Estimates, from a fitted model

# ML-estimated fundamental band gap [eV]
Pb₀.₉₆Ge₀.₀₄Se | 0.23
BaBeO₇V₂ | 2.94
Nd₂S₀.₆Mo₀.₄O₂ | 0.80
CaF₅La | 9.19
Pa3̄ MnS₀.₀₈Te₁.₉₂ | 0.78
Li₂Sn₀.₉₂Pb₀.₀₈O₃ | 4.29
CaN₄V₂ | 1.22
Ag₃Br₅Pd | 1.56
CClLiO₃Pb | 4.22
AgAsInS₁₂Ta₃ | 1.55
C₄Li₀.₄₅H₈.₅₅O₃Cl | 6.31
Pn3̄m Cu₁.₉₀₀₈Cr₀.₀₁₉₂O₀.₉₆N₀.₁₂ | 2.44
Mn₀.₀₃Zn₀.₉₇S | 3.61
Pnma CdSe₃Zr | 1.24
CsS₁₂Ta₃Te₂ | 1.59
BiInTe₃ | 0.29
Br₆InLiRb₂ | 3.60
La3NbAlS7 | 1.32
Cs2MgGe3Se7.2S0.8 | 2.18
ZrCa2O4 | 5.75
NaIn₀.₂Ga₀.₈Ge₃Se₈ | 2.31
La₁.₈Gd₀.₂CdS₄ | 2.54
BiBrMgO₂ | 3.46
TiI4O12 | 3.40
AsBSeZn | 2.26
CoLi₂OSe₂ | 1.03
Sn3S4Cl | 1.42
GeSb₂ | 0.44
Cs2BaGeSe4 | 2.70
CuKSnTe₃ | 0.56
Gd₂IN₃Zn₂ | 2.50
Ti0.98Ir0.02O2 | 3.14